Output of a DFT surrogate for real and hypothetical materials (not simulated directly)

According to ML-DFT-r2SCAN, CsK2PaO5 (Immm) has a mean electron mass of 7.7 m_e.

According to ML-DFT-r2SCAN, SrPt2Si2 (I4/mmm) has a phonon-limited resistivity at 300 K of 29.2 μΩ cm.

At the ML-DFT-r2SCAN level, C26H38CuN4O8 (P1) (300 K) shows an isotopically pure lattice thermal conductivity of 1.39 W/(m K).

According to ML-DD-r²SCANH with spin-orbit coupling, HgCl2 (P42/mnm) has an estimated band gap of 3.91 eV.

According to ML-DFT-r2SCAN, Mo3Ru on HfSiO4 (remark: a learned potential made the glass; this method failed a lab check) has an effective work function of 4.21 eV.

According to ML-DFT-r2SCAN, a film of TiC on H-terminated diamond(110) has an interface energy of 1.07 J/m².

At the ML-r²SCAN+rVV10 with HSE06 band edges level, the YVO4(110)/Pt3Sn(111) interface shows an electron barrier of 0.61 eV.

According to ML-r²SCAN+rVV10 with HSE06 band edges, Co(0001) on LaOBr(001) (matlockite structure) has an electron barrier of 1.42 eV.